Estimated by a model fitted to DFT

We ran ML-estimated r2SCAN+rVV10 on Au (100) (Fm-3m) deposited on GeO2 (100) (P4_2/mnm) (remark: this method failed a lab check: work of separation) and found that its work of separation is 0.57 J/m². When I4/mmm Pa(110) on Pm-3m YZn(111) is calculated with ML-estimated r2SCAN+rVV10, the work of separation is 2.73 J/m². When Pm-3m Cu3Au(111) on Fm-3m Li2Te(111) is calculated with ML-estimated r2SCAN+rVV10 (remark: this method failed a lab check: work of separation), the work of separation is 0.77 J/m². We ran ML-estimated r2SCAN+rVV10 on Pd (110) (Fm-3m) deposited on Y2BiO2 (101) (I4/mmm) and found that its work of separation is 2.42 J/m². We ran ML-estimated r2SCAN+rVV10 on NbSi2 (10-10) (P6_222) deposited on Y6WO12 (01-12) (R-3) (remark: this method failed a lab check: work of separation) and found that its work of separation is 2.13 J/m². When HgIn (01-12) (R-3m) deposited on TiGa3 (112) (I4/mmm) is calculated with ML-estimated r2SCAN+rVV10, the work of separation is 1.44 J/m². We ran ML-estimated r2SCAN+rVV10 on ZrN (100) (Fm-3m) deposited on ZrO2 (001) (P4_2/nmc) (remark: this method failed a lab check: work of separation) and found that its work of separation is 1.97 J/m². We ran ML-estimated r2SCAN+rVV10 on HoHg (100) (Pm-3m) deposited on TiAl3 (112) (I4/mmm) and found that its work of separation is 2.61 J/m². When Mo3Al2C (100) (P4_132) deposited on ErSb (100) (Fm-3m) is calculated with ML-estimated r2SCAN+rVV10, the work of separation is 2.29 J/m². We ran ML-estimated r2SCAN+rVV10 on NiSb2 (110) (Pnnm) deposited on YMg (110) (Pm-3m) and found that its work of separation is 2.63 J/m². We ran ML-estimated r2SCAN+rVV10 on Cmcm V2B3(111) on P-6m2 ZrTe(10-11) and found that its work of separation is 2.85 J/m². We ran ML-estimated r2SCAN+rVV10 on PtSb (10-10) (P6_3/mmc) deposited on CoGe2 (110) (Cmce) and found that its work of separation is 1.64 J/m². We ran ML-estimated r2SCAN+rVV10 on PdTe (0001) (P6_3/mmc) deposited on Cr2AlC (10-10) (P6_3/mmc) and found that its work of separation is 1.75 J/m². We ran ML-estimated r2SCAN+rVV10 on the Sc (0001)/B-terminated NbB2 (0001) interface (remark: this method has passed no lab check, and failed one on pairs that react) and found that its work of separation is 6.57 J/m². When MgGeP2 (110) (I-42d) deposited on GeF2 (100) (P2_12_12_1) is calculated with ML-estimated r2SCAN+rVV10, the work of separation is 0.74 J/m². We ran ML-estimated r2SCAN+rVV10 on CoPt (100) (P4/mmm) deposited on ScGe (010) (Cmcm) and found that its work of separation is 3.88 J/m².